Estimated by a model fitted to DFT

C2/c GdNbO4(110) on R-3m CaCN2(11-20) by estimated r2SCAN+rVV10 => work of separation 1.2 J/m²
Ba$_{3}$SnO(100) [Pm$\bar{3}$m] covered by CuSe$_{2}$(010) [Pnnm] by estimated r2SCAN+rVV10 => work of separation 2.1 J/m²